ML-r²SCAN+rVV10 predicts that MnPt (110)/IrO2 (100) (remark: this method failed a lab check) has an interface separation energy of 3.1 J/m2.

ML-r²SCAN+rVV10 with HSE06 band edges gives PtS2 monolayer in contact with Ru (0001) (remark: this method failed a lab check) a Schottky barrier height for electrons of 1.3 eV.

an ML model of a dielectric-dependent hybrid + SOC predicts that the PbTiO3/LaScO3 heterojunction (substrate: KTaO3(001)) (remark: this method failed a lab check) has a VBO (first layer − the second layer) of 1.0 eV.

ML-r²SCAN+rVV10 with HSE06 band edges predicts that a Mo (110) coating on Si3N4 (10−10) (α-silicon nitride type) has a Schottky barrier height for electrons of 3.6 eV.